Estimated by a model fitted to DFT

{"formula": "ZrO2", "sg": "P42/nmc", "case": "Ti migration by the interstitial mechanism, tetragonal, charge +2", "xc": "ML-r2SCAN", "activation energy for migration [eV]": 1.99}
{"formula": "rutile GeO2", "case": "Li_Ge substitutional defect with the Al-on-Ge substitution as its nearest neighbour", "xc": "estimated HSE06", "binding energy (attraction positive) for Al_Ge(-1) + Li_Ge(+1) → Al_Ge–Li_Ge(0) [eV]": 0.78}
{"formula": "Al2O3", "sg": "C2/m", "case": "vacancy-mediated Cd_Al (V_Al partner) in charge state -4, θ-phase", "xc": "surrogate HSE06", "migration barrier [eV]": 2.36}
{"formula": "polar orthorhombic HfO2", "case": "one Ag atom in place of a host Hf atom and an interstitial C atom side by side", "xc": "estimated HSE06", "remark": "shallow levels aren't counted", "transition level below conduction band (-3/-5) [eV]": 1.66}
{"formula": "bixbyite Y2O3", "case": "diffusing Hf interstitials in charge state +2", "xc": "surrogate r2SCAN", "rate-limiting migration barrier [eV]": 2.06}
{"formula": "wurtzite BeO", "case": "nearest-neighbour configuration of Si on the Be sublattice and a single F atom replacing O", "xc": "ML-predicted HSE06", "charge-conserving binding energy for F_O(-1) + Si_Be(-2) → F_O–Si_Be(-3) [eV]": 2.88}
{"formula": "WSe2", "sg": "P63/mmc", "case": "S_i^0, bulk 2H", "xc": "estimated HSE06", "kinetic barrier to long-range diffusion [eV]": 1.02}
{"formula": "wurtzite GaN", "case": "1NN complex of Mn occupying one Ga site with the Hf_Ga substitutional defect", "xc": "ML-predicted HSE06", "remark": "shallow levels aren't counted", "transition level for +2/+1 relative to the VBM [eV]": 0.41}
{"formula": "2H-WS2", "sg": "P63/mmc", "case": "O_S-Cu_i complex", "xc": "ML-predicted HSE06", "binding energy at E_F = the valence band's top [eV]": 0.16}
{"formula": "InGaZnO4", "sg": "P2/m", "case": "nearest-neighbor pair of substitutional silicon on the gallium sublattice and a Li_In substitution, an ordered alloy", "xc": "ML-estimated HSE06", "stabilization energy of the pair in Li_In(0) + Si_Ga(+1) → Li_In–Si_Ga(+1) [eV]": 0.26}
{"formula": "SiC", "case": "vacancy-assisted As on Si sites (with V_Si) [-2], 3C", "xc": "estimated r2SCAN", "migration barrier [eV]": 3.3}
{"formula": "bixbyite In2O3", "sg": "Ia-3", "case": "P on the In sublattice and interstitial Be on neighbouring sites", "xc": "ML-predicted HSE06", "remark": "shallow levels aren't counted", "+4/+2 ionization level above the VBM [eV]": 1.65}
{"formula": "hexagonal La2O3", "sg": "P-3m1", "case": "Zr replacing a La atom next to interstitial F", "xc": "ML-estimated HSE06", "Fermi-level-dependent binding energy at mid-gap [eV]": 0.57}
{"formula": "beta-Ga2O3", "case": "Sc substituting for Ga paired with substitutional C on the O site at nearest-neighbour distance", "xc": "estimated HSE06", "binding energy (positive if they attract) (C_O(+4) + Sc_Ga(0) → C_O–Sc_Ga(+4)) [eV]": -0.51}
{"formula": "HfZrO4", "sg": "Pc", "case": "nearest-neighbor pair of tellurium replacing an oxygen atom and gallium at a zirconium site, an ordered alloy", "xc": "ML-predicted HSE06", "remark": "shallow levels aren't counted", "ε(+3/+1) referenced to the valence band edge [eV]": 1.68}
{"formula": "antiferrodistortive SrTiO3", "case": "single Si atom replacing Sr in the first coordination shell of a single La atom replacing Sr", "xc": "surrogate HSE06", "remark": "shallow levels aren't counted", "transition level above valence band (+3/+1) [eV]": 3.01}